| formula | symmetry | system | theory | result |
|---|---|---|---|---|
| TiTe2 contact to 1L-SnS | - | - | ML-r²SCAN+rVV10 | unrelaxed work of separation 0.33 J/m² |
| ScHfSi | I4/mmm | - | ML-DFT-r2SCAN | shear modulus 56 GPa |
| BiIr3S6 (bismuth iridium sulfide) | P-31c, trigonal | (10-11) facet, from the bulk band edges | ML-DFT-HSE06 | ionization potential 5.28 eV |
| Pm-3m BaZrO3(100)/Ia-3 In2O3(100) heterojunction | - | - | ML-r²SCAN+rVV10 with HSE06 band edges | valence offset (film less substrate) 0.49 eV |